Crystal, Symmetry, Theory, Remark, Estimated optical absorption onset relative to E_g [eV]
C₂₈H₂₂Cl₂N₄O₈Sb₂, No. 2, ML-r2SCAN+rVV10 shifted to the HSE06 gap, -, 0.078
USe2I2, C2/m, ML-r2SCAN+rVV10 shifted to the HSE06 gap, -, 0.078
Lu₂MgHfTe₆, No. 162, ML-r2SCAN+rVV10 shifted to the HSE06 gap, -, 0.827
K₃GaGeO₅, No. 33, ML-r2SCAN shifted to the HSE06 gap, -, 0.215
NiCoO₂, No. 7, ML-r2SCAN+U shifted to the HSE06 gap, -, 0.143
InNi₂TaO₆, No. 146, ML-r2SCAN+U shifted to the HSE06 gap, -, 0.112
Tm₃GaO₆, No. 2, ML-r2SCAN shifted to the HSE06 gap, 4f levels left out, 0.143
Sr₈As₄O₁₇, No. 8, ML-r2SCAN shifted to the HSE06 gap, -, 0.334